Estimated by a model fitted to DFT

Task: estimate the ML-estimated HSE06 result for a pair made of a K interstitial and an O-site vacancy (K_{i}–V_{O}) in m-hafnium oxide.
Answer: binding energy (positive if they attract) (between neutral defects) 1.4 eV

Q: What does ML-HSE06 give for Fe on In's site next to Mn on In's site in bixbyite In2O3 (Ia-3)?
A: The binding energy (positive if they attract) (Fermi level at the host's own trapped hole's level) is -0.34 eV.